Approximate values from a learned model for possibly hypothetical materials (not first-principles results)

Calculations on Ca3In2P4 (Pnnm) with ML-r²SCAN+rVV10 shifted to the HSE06 gap yield a refractive index n (λ = 589 nm) of 3.40.
With ML-r²SCAN+rVV10 shifted to the HSE06 gap, we obtain for Cd₃S₄Sn (P4̄3m) a refractive index n (λ = 589 nm) of 2.80.
With ML-r²SCAN shifted to the HSE06 gap, we obtain for Bi2Ge2O7 (C2/m) a refractive index n (λ = 589 nm) of 2.12.
With ML-r²SCAN+rVV10 shifted to the HSE06 gap, we obtain for Cl₄SrZn (I4₁/a) a refractive index n (λ = 589 nm) of 1.78.
With ML-r²SCAN shifted to the HSE06 gap, we obtain for Br₄Cs₂O₂Os (I4/mmm) a refractive index n (λ = 589 nm) of 1.97.
With ML-r²SCAN+rVV10 shifted to the HSE06 gap, we obtain for Cl₄KNa₂Tl (P2/m) a refractive index n (λ = 589 nm) of 1.78.
Calculations on Ca₂NiO₆W (Fm3̄m) with ML-r²SCAN+U shifted to the HSE06 gap yield a refractive index n (λ = 589 nm) of 2.21.
With ML-r²SCAN shifted to the HSE06 gap, we obtain for BaO₈P₂Si (C2/m) a refractive index n (λ = 589 nm) of 1.65.
With ML-r²SCAN shifted to the HSE06 gap, we obtain for B₄FrH₁₆Sc (P2₁) a refractive index n (λ = 589 nm) of 1.60.
With ML-r²SCAN shifted to the HSE06 gap, we obtain for CsO₈Sb₃ (P3̄m1) a refractive index n (λ = 589 nm) of 1.80.
With ML-r²SCAN+U shifted to the HSE06 gap, we obtain for F₆FeMo (Imma) a refractive index n (λ = 589 nm) of 1.65.
Calculations on ordered K₀.₅Rb₀.₅Ba₀.₅Sr₀.₅P₃O₉ (Pc) with ML-r²SCAN shifted to the HSE06 gap yield a refractive index n (λ = 589 nm) of 1.57.
With ML-r²SCAN+rVV10 shifted to the HSE06 gap, we obtain for Rb3YNp2S6 (C2/m) a refractive index n (λ = 589 nm) of 2.55.
Calculations on Nd3BeCrS7 (P63) with ML-r²SCAN+rVV10 shifted to the HSE06 gap yield a refractive index n (λ = 589 nm) of 2.91.
With ML-r²SCAN+rVV10 shifted to the HSE06 gap, we obtain for NaTlF4 (I-4) a refractive index n (λ = 589 nm) of 1.58.
With ML-r²SCAN shifted to the HSE06 gap, we obtain for AlMgO₅V (P2₁/c) a refractive index n (λ = 589 nm) of 1.93.
With ML-r²SCAN shifted to the HSE06 gap, we obtain for BeCsMoO₄Rb (Ibam) a refractive index n (λ = 589 nm) of 1.99.
With ML-r²SCAN+rVV10 shifted to the HSE06 gap, we obtain for Ca₂LiSe₄Y (P2/m) a refractive index n (λ = 589 nm) of 2.49.
With ML-r²SCAN+rVV10 shifted to the HSE06 gap, we obtain for Ag₂AlBO₄ (I4̄) a refractive index n (λ = 589 nm) of 2.00.
With ML-r²SCAN+rVV10 shifted to the HSE06 gap, we obtain for K₃S₆ScY₂ (C2/m) a refractive index n (λ = 589 nm) of 2.28.
With ML-r²SCAN shifted to the HSE06 gap + spin-orbit coupling, we obtain for Na2PbGeCl6 (R3) a refractive index n (λ = 589 nm) of 1.97.
Calculations on Rb₂AlF₅ (dirubidium pentafluoroaluminate) (P4/mmm) with ML-r²SCAN shifted to the HSE06 gap + spin-orbit coupling yield a refractive index n (λ = 589 nm) of 1.38.
Calculations on Cl₆OSTi (P1̄) with ML-r²SCAN+U shifted to the HSE06 gap yield a refractive index n (λ = 589 nm) of 2.02.
With ML-r²SCAN+rVV10 shifted to the HSE06 gap, we obtain for Li2HgBe2F8 (R-3m) a refractive index n (λ = 589 nm) of 1.49.
With ML-r²SCAN shifted to the HSE06 gap, we obtain for Cs₃F₅MnO (I4mm) a refractive index n (λ = 589 nm) of 1.59.
With ML-r²SCAN+U shifted to the HSE06 gap, we obtain for F₁₁Fe₆O (P1) a refractive index n (λ = 589 nm) of 1.71.
With ML-r²SCAN shifted to the HSE06 gap, we obtain for PPrS₄ (I4₁/acd) a refractive index n (λ = 589 nm) of 2.43.
With ML-r²SCAN+rVV10 shifted to the HSE06 gap, we obtain for YAg3Te3 (R-3) a refractive index n (λ = 589 nm) of 3.90.
With ML-r²SCAN shifted to the HSE06 gap, we obtain for F₇RaSr₂ (C2/m) a refractive index n (λ = 589 nm) of 1.87.
With ML-r²SCAN shifted to the HSE06 gap, we obtain for Bi₂CuO₄ (bismuth cuprate) (I4/mmm) a refractive index n (λ = 589 nm) of 2.99.
Calculations on NpS₅Tl₅ (C2/m) with ML-r²SCAN+rVV10 shifted to the HSE06 gap yield a refractive index n (λ = 589 nm) of 3.36.
With ML-r²SCAN+rVV10 shifted to the HSE06 gap, we obtain for C₁₆H₂₀La₂O₂₀S₂ (P1̄) a refractive index n (λ = 589 nm) of 1.77.